Learned estimates of DFT results (not simulated directly):

ML-r2SCAN run on Y4AuN3 (P63/mmc) finished: bulk resistivity at room temperature = 52 μΩ-cm